{"formula": "a-Mg0.7Zr0.3O1.3", "xc": "ML-r²SCAN+rVV10", "remark": "a learned potential made the glass", "mass density [g/cc]": 3.96}
{"formula": "a-Al0.76Ge0.14P0.1O1.67", "xc": "ML-r²SCAN+rVV10", "remark": "a learned potential made the glass", "mass density [g/cc]": 3.34}
{"formula": "a-Sr0.54B0.3Si0.16O1.31", "xc": "ML-r²SCAN+rVV10", "remark": "a learned potential made the glass", "mass density [g/cc]": 3.75}
{"formula": "a-Ga0.15Sb0.57Te0.23S0.05", "xc": "ML-r²SCAN+rVV10", "remark": "a learned potential made the glass", "mass density [g/cc]": 5.80}